{"compound": "amorphous CaO on 4H-SiC", "method": "ML-r²SCAN with hybrid band edges", "remark": "a learned potential made the glass; this method failed a lab check", "electron barrier [eV]": -0.60}
{"compound": "a-Ge₀.₈Mg₀.₂O₁.₅₄N₀.₁₇–4H-SiC interface", "method": "ML-r²SCAN with hybrid band edges", "remark": "a learned potential made the glass; this method failed a lab check", "electron barrier [eV]": -0.14}
{"compound": "a-La₂Sr₂O₅–single-layer MoS₂ interface", "method": "ML-r²SCAN with hybrid band edges", "remark": "a learned potential made the glass; this method failed a lab check", "electron barrier [eV]": 3.38}
{"compound": "amorphous Hf0.6Si0.4O2 on monolayer WS2", "method": "ML-r²SCAN with hybrid band edges", "remark": "a learned potential made the glass; this method failed a lab check", "electron barrier [eV]": 2.03}
{"compound": "a-Ti₀.₆Dy₀.₄O₁.₃₁N₀.₃₃–GaN interface", "method": "ML-r²SCAN with hybrid band edges", "remark": "a learned potential made the glass; this method failed a lab check; 4f levels left out", "electron barrier [eV]": 0.60}
{"compound": "a-Nd₀.₇Hf₀.₃O₁.₄₁N₀.₁₆–4H-SiC interface", "method": "ML-r²SCAN with hybrid band edges", "remark": "a learned potential made the glass; this method failed a lab check; 4f levels left out", "electron barrier [eV]": 0.18}
{"compound": "a-Si₀.₆Sc₀.₄O₁.₅₄N₀.₁₇–GaN interface", "method": "ML-r²SCAN with hybrid band edges", "remark": "a learned potential made the glass; this method failed a lab check", "electron barrier [eV]": 2.98}
{"compound": "a-Al₀.₅Si₀.₅O₁.₂₇N₀.₃₂–InGaAs₂ interface", "method": "ML-r²SCAN with hybrid band edges", "remark": "a learned potential made the glass; this method failed a lab check", "electron barrier [eV]": 3.68}